Estimates for ideal, clean interfaces

cubic ZrN (100) covered by cubic ZrRu (100) | surrogate r²SCAN+rVV10 | separation work 5.1 J m⁻²